Estimates, from a fitted model

ML-estimated lattice constant [nm]
Co1.79Ni1.21Sn2S2 (R-3m) = 0.5308
CFeMn3 (Pm-3m) = 0.3825
SmCoAsO0.9N0.1 (P4/nmm) = 0.3994
CoB2H8 (P-4n2) = 0.747
Cs1.24Sr1.76Co2Au3 (R-3m) = 0.6179
CuYSb2 (P4/nmm) = 0.4249
Cr0.03Sn0.97O2 (Pa-3) = 0.5137
Sr7Ru4Br2O15 (R-3m) = 0.5402